At the ML-r²SCAN shifted to the HSE06 gap level, triclinic NbErO4 (No. 1) shows an energy at which direct absorption first reaches 1 per micrometre of 5.16 eV.
According to ML-r²SCAN shifted to the HSE06 gap, Sr3Er2O5Cl2 (C2) has an energy at which direct absorption first reaches 1 per micrometre of 5.68 eV.